Learned estimates of DFT results for known or invented materials (not first-principles results)

With ML-HSE06 with spin–orbit coupling, we obtain for Hg0.125Zn0.875S0.5625Te0.4375/AlxIn1−xSb (x = 0.25), (110) orientation, at the in-plane lattice constant of GaSb (remark: this method failed a lab check) a CBO (Al0.25In0.75Sb − Hg0.125Zn0.875S0.5625Te0.4375) of 0.49 eV.
Calculations on gallium arsenide/AlAs1−xSbx (x = 0.1875), (001) orientation, at the in-plane lattice constant of InP with ML-HSE06 with spin–orbit coupling (remark: this method failed a lab check) yield a CBO (AlAs0.8125Sb0.1875 − GaAs) of 0.42 eV.
With ML-HSE06 with spin–orbit coupling, we obtain for gallium arsenide/Zn0.8125Cd0.1875S0.3125Se0.6875, (001) orientation, at the in-plane lattice constant of GaAs (remark: this method failed a lab check) a CBO (Zn0.8125Cd0.1875S0.3125Se0.6875 − GaAs) of -0.05 eV.
With ML-HSE06 with spin–orbit coupling, we obtain for In0.0625Al0.0625Ga0.875N/aluminum nitride, (0001) orientation, at the in-plane lattice constant of AlN (remark: this method failed a lab check) a CBO (AlN − In0.0625Al0.0625Ga0.875N) of 1.55 eV.